ML-r2SCAN+rVV10 with HSE06 band edges predicts that Rh(001) bonded to V2O5(001) (shcherbinaite structure) has a φBn of 0.49 eV.